The (01-18) surface of rhombohedral ordered Zn0.5Cd0.5Te (space group R3m) was studied in ML-r2SCAN+rVV10, where its surface formation energy equals 0.39 J m-2. a-Si0.5Er0.5O1.27N0.32/Ga2AsP was studied in ML-r2SCAN with hybrid band edges (remark: a learned potential made the glass; this method failed a lab check; 4f levels left out), where its conduction band offset (Si0.5Er0.5O1.27N0.32 minus Ga2AsP) equals 2.11 eV. Within ML-HSE06 + spin-orbit coupling, the GaAs1−xSbx (x = 0.9375)–Si0.625Ge0.25Sn0.125 heterointerface, (001) orientation, at the in-plane lattice constant of Ge (remark: this method failed a lab check) is found to have a valence band offset of GaAs0.0625Sb0.9375 with respect to Si0.625Ge0.25Sn0.125 of 0.75 eV. Sn on In's site in ScInSe2 (space group R3m) was studied in ML-r2SCAN+rVV10 with HSE06 band edges (remark: further charges may be stable), where its (0/-1) CTL above the VBM equals 0.10 eV.